Within ML-r2SCAN+rVV10, the fluorite-structured BaF₂(110)–Re(0001) interface (remark: this method failed a lab check) is found to have an angle of contact of 148 degrees.